Values estimated by a neural network for real and hypothetical materials.

ML-r2SCAN predicts that a-WMoN (atomic ratio W:Mo:N = 47:47:6) (remark: a learned potential made the glass) has a formation energy of 0.33 eV/atom. ML-r²SCAN+rVV10 gives a-SiAsTeSe (atomic ratio Si:As:Te:Se = 13:41:35:11) (remark: a learned potential made the glass) a formation energy of 0.03 eV/atom. ML-r2SCAN gives amorphous Co51B37Fe12 (remark: a learned potential made the glass) a formation energy of -0.04 eV/atom. ML-r²SCAN+rVV10 predicts that amorphous P34Si32In18La16 oxide (remark: a learned potential made the glass) has a formation energy of -2.75 eV/atom. ML-r²SCAN+rVV10 gives amorphous Ge28Si7S47Se18 (remark: a learned potential made the glass) a formation energy of -0.32 eV/atom. ML-r²SCAN+rVV10 predicts that a-Te–Hf–O (26.3 at.% Te, 7 at.% Hf and 66.7 at.% O) (remark: a learned potential made the glass) has a formation energy of -1.63 eV/atom. ML-r²SCAN+rVV10 predicts that amorphous Bi51Co49 oxide (remark: a learned potential made the glass) has a formation energy of -1.40 eV/atom. ML-r²SCAN+rVV10 gives amorphous Si64N28C8 at 2.391 g/cm³ (remark: a learned potential made the glass) a formation energy of -0.29 eV/atom. ML-r²SCAN+rVV10 gives a-Si–Mg–O–N (30.8 at.% Si, 7.7 at.% Mg, 46.2 at.% O and 15.4 at.% N) (remark: a learned potential made the glass) a formation energy of -2.43 eV/atom. ML-r²SCAN+rVV10 gives a-Zr–Zn–Bi–O (23.7 at.% Zr, 8.9 at.% Zn, 4.4 at.% Bi and 63 at.% O) (remark: a learned potential made the glass) a formation energy of -3.03 eV/atom. ML-r²SCAN+rVV10 predicts that amorphous P51Hf27Lu22 oxynitride with 50% N (remark: a learned potential made the glass) has a formation energy of -2.19 eV/atom. ML-r²SCAN+rVV10 predicts that a-Al–Ti–Hf–O (16.6 at.% Al, 9.7 at.% Ti, 9.7 at.% Hf and 63.9 at.% O) (remark: a learned potential made the glass) has a formation energy of -3.40 eV/atom. ML-r²SCAN+rVV10 gives a-SiTeSe (atomic ratio Si:Te:Se = 4:22:74) (remark: a learned potential made the glass) a formation energy of 0.06 eV/atom. ML-r²SCAN+rVV10 predicts that a-Hf–Mg–Si–O–N (26.8 at.% Hf, 5.7 at.% Mg, 5.3 at.% Si, 46.6 at.% O and 15.5 at.% N) (remark: a learned potential made the glass) has a formation energy of -3.00 eV/atom. ML-r²SCAN+rVV10 predicts that a-Sc–Nb–La–O (29.9 at.% Sc, 5.3 at.% Nb, 2.7 at.% La and 62.1 at.% O) (remark: a learned potential made the glass) has a formation energy of -3.65 eV/atom. ML-r²SCAN+rVV10 predicts that amorphous Si60La28P12 oxynitride with 40% N (remark: a learned potential made the glass) has a formation energy of -2.38 eV/atom. ML-r2SCAN predicts that amorphous Fe61P24Co15 (remark: a learned potential made the glass) has a formation energy of -0.15 eV/atom. ML-r²SCAN+rVV10 predicts that a-Te–Zr–Ta–Al–O (15.7 at.% Te, 9.5 at.% Zr, 5.6 at.% Ta, 2 at.% Al and 67.3 at.% O) (remark: a learned potential made the glass) has a formation energy of -2.30 eV/atom. ML-r²SCAN+rVV10 predicts that a-SiC0.282 (mass density 2.569 g cm⁻³) (remark: a learned potential made the glass) has a formation energy of 0.25 eV/atom. ML-r²SCAN+rVV10 predicts that amorphous La65Al25B10 oxide (remark: a learned potential made the glass) has a formation energy of -3.52 eV/atom. ML-r2SCAN predicts that FeCoNbGe amorphous alloy (atomic ratio Fe:Co:Nb:Ge = 67:15:6:12) (remark: a learned potential made the glass) has a formation energy of 0.06 eV/atom. ML-r²SCAN+rVV10 predicts that a-Zn–La–Ta–O (20.9 at.% Zn, 12.3 at.% La, 7.8 at.% Ta and 58.9 at.% O) (remark: a learned potential made the glass) has a formation energy of -2.68 eV/atom. ML-r²SCAN+rVV10 predicts that amorphous Cr76H24 at 2.201 g/cm³ (remark: a learned potential made the glass) has a formation energy of 0.42 eV/atom. ML-r²SCAN+rVV10 predicts that a-Al–Ba–Si–La–O (14.8 at.% Al, 14.4 at.% Ba, 8.6 at.% Si, 3.3 at.% La and 58.8 at.% O) (remark: a learned potential made the glass) has a formation energy of -3.28 eV/atom.